Estimated by a model fitted to DFT

ML-predicted HSE06 predicts that Fe on Si's site next to interstitial Fe in Si2N2O (space group Cmc21) (remark: shallow levels aren't counted) has a transition level above valence band (0/-1) of 3.56 eV.
surrogate HSE06 predicts that Pd migration by the interstitial mechanism in SnO (space group P4/nmm) (tetragonal, charge +1) has a migration barrier of 0.61 eV.